# Approximate values from a learned model for known or invented materials (not calculations)

Compound, Symmetry, System, Functional, Remark, Result
junction between Y0.5Bi0.5Al0.5Lu0.5O3 and BiSc0.75Al0.25O3 on a (001) SrTiO3 substrate, -, -, an ML model of a dielectric-dependent hybrid + spin-orbit coupling, this method failed a lab check, electron barrier from the first layer into the second -0.8 eV
"amorphous Y–B–O–N (31.8 at.% Y, 11.7 at.% B, 39 at.% O and 17.5 at.% N)", -, -, ML-r2SCAN+rVV10, a learned potential made the glass, Young's modulus 101 GPa
Hf4PdN3F5, "P-4m2, tetragonal", -, ML-DFT (r2SCAN), -, formation energy -2.8 eV per atom
Nb5InAg3B6PS5, "Cmmm, orthorhombic", -, ML-DFT (r2SCAN), -, shear modulus 48 GPa
LuAg(CO3)2, "C2/c, monoclinic", -, ML-DFT (r2SCAN), -, static dielectric constant 9
Cd(0001)/Nb2C(01−11) interface, -, -, ML-r2SCAN+rVV10, this method failed a lab check, work of separation 2.1 J/m²
amorphous Co35Si33Ba21Ge11 oxide, -, -, ML-r2SCAN with HSE06's shift, a learned potential made the glass; this method failed a lab check, predicted Tauc gap 4.4 eV
MgIn on an AlGaAs2(001) substrate, -, -, ML-r2SCAN with HSE06 band edges, this method failed a lab check, electron barrier 0.8 eV
monolayer PtTe2 on Nb2CS2, -, -, ML-r2SCAN+rVV10, -, unrelaxed work of separation 0.4 J/m²
YTe on a CdS(10-10) substrate, -, -, ML-DFT (r2SCAN), -, interface energy -1.4 J/m²
Mg3MoN4, "Pmn21, orthorhombic", "magnesium vacancy hopping, ion charge: 2, path: the easiest", ML-r2SCAN on a learned potential's paths, -, migration barrier 1.2 eV
NbCo2Ga on a GaAs(100) substrate, -, -, ML-r2SCAN with HSE06 band edges, this method failed a lab check, electron barrier 0.5 eV
ordered Zn0.75Mg0.25Te, "I-42m, tetragonal", Zn_{Te}, ML-hybrid DFT (HSE06), further charges may be stable, transition level above valence band (+1/0) 1.1 eV
Ba2NF(10-14)/AlP(110) heterojunction, -, -, ML-r2SCAN+rVV10 with HSE06 band edges, -, valence offset (film less substrate) 0.7 eV
LiAs2O4, "Cmmm, orthorhombic", -, ML-hybrid DFT (HSE06), -, predicted band gap 1.0 eV
La3Au4Zn2, "C2/m, monoclinic", -, ML-DFT (r2SCAN), -, plasma frequency 3.9 eV